Surrogate-model predictions

Calculations on Hf-site Ba neighboring Hf-site La in monoclinic hafnia with ML-predicted HSE06 yield a binding energy for Ba$_\text{Hf}^{+1}$ + La$_\text{Hf}^{0}$ → (Ba$_\text{Hf}$-La$_\text{Hf}$)$^{+1}$ (isolated defects minus complex) of 0.46 eV.

Calculations on the O vacancy neighboring an interstitial Cr atom in rutile germania with surrogate HSE06 yield a binding energy for V$_\text{O}^{0}$ + Cr$_\text{i}^{0}$ → (V$_\text{O}$-Cr$_\text{i}$)$^{0}$ (isolated defects minus complex) of 1.67 eV.

With estimated HSE06, we obtain for W-site Mg neighboring W-site Nb in 2H-tungsten diselenide a binding energy for Mg$_\text{W}^{-3}$ + Nb$_\text{W}^{-1}$ → (Mg$_\text{W}$-Nb$_\text{W}$)$^{-4}$ (isolated defects minus complex) of -1.33 eV.

Calculations on C-site B neighboring Si-site Y in 4H-silicon carbide with estimated HSE06 yield a binding energy for neutral defects (isolated defects minus complex) of 1.58 eV.

With estimated HSE06, we obtain for Mo-site Mn neighboring an interstitial Cu atom in molybdenite (molybdenum disulphide) in P6$_{3}$/mmc a binding energy for neutral defects (isolated defects minus complex) of 1.08 eV.

With surrogate HSE06, we obtain for I on Si's site next to S on Si's site in diamond cubic Si in Fd-3m a binding energy for I$_\text{Si}^{+1}$ + S$_\text{Si}^{+1}$ → (I$_\text{Si}$-S$_\text{Si}$)$^{+2}$ (isolated defects minus complex) of 2.03 eV.

Calculations on Si-site Lu neighboring an interstitial N atom in alpha-quartz silicon dioxide in P3$_{2}$21 with surrogate HSE06 yield a binding energy for Lu$_\text{Si}^{-1}$ + N$_\text{i}^{0}$ → (Lu$_\text{Si}$-N$_\text{i}$)$^{-1}$ (isolated defects minus complex) of 0.62 eV.

Calculations on Ga-site Lu neighboring In-site W in IGZO in P2/m (chemically ordered alloy) with ML-predicted HSE06 yield a binding energy for Lu$_\text{Ga}^{0}$ + W$_\text{In}^{+3}$ → (Lu$_\text{Ga}$-W$_\text{In}$)$^{+3}$ (isolated defects minus complex) of 0.14 eV.

Calculations on Ga on a lattice site neighboring Sn on a lattice site in diamond (carbon) with estimated HSE06 yield a binding energy for neutral defects (isolated defects minus complex) of 0.13 eV.

With estimated HSE06, we obtain for an interstitial F atom neighboring an interstitial Ni atom in tetragonal STO in I4/mcm a binding energy for neutral defects (isolated defects minus complex) of 2.51 eV.

With surrogate HSE06, we obtain for Ca on B's site next to Si on B's site in h-BN in P63/mmc a binding energy for Ca$_\text{B}^{-1}$ + Si$_\text{B}^{-1}$ → (Ca$_\text{B}$-Si$_\text{B}$)$^{-2}$ (isolated defects minus complex) of 0.5 eV.

With ML-estimated HSE06, we obtain for N-site As neighboring an interstitial K atom in wurtzite gallium(III) nitride a binding energy for As$_\text{N}^{0}$ + K$_\text{i}^{+1}$ → (As$_\text{N}$-K$_\text{i}$)$^{+1}$ (isolated defects minus complex) of 0.19 eV.

Calculations on Ti-site La neighboring an interstitial H atom in anatase titania in I4$_{1}$/amd with surrogate HSE06 yield a binding energy for neutral defects (isolated defects minus complex) of 2.71 eV.

With ML-predicted HSE06, we obtain for Se on O's site next to Y on Ga's site in beta-Ga2O3 in C2/m a binding energy for Se$_\text{O}^{0}$ + Y$_\text{Ga}^{0}$ → (Se$_\text{O}$-Y$_\text{Ga}$)$^{0}$ (isolated defects minus complex) of -0.26 eV.

With estimated HSE06, we obtain for Al-site Sn neighboring Al-site Sr in α-aluminum oxide a binding energy for Sn$_\text{Al}^{+1}$ + Sr$_\text{Al}^{-1}$ → (Sn$_\text{Al}$-Sr$_\text{Al}$)$^{0}$ (isolated defects minus complex) of 0.62 eV.

With ML-predicted HSE06, we obtain for Al on Zr's site next to interstitial Hf in HfZrO4 in Pc (an ordered alloy) a binding energy for neutral defects (isolated defects minus complex) of 4.56 eV.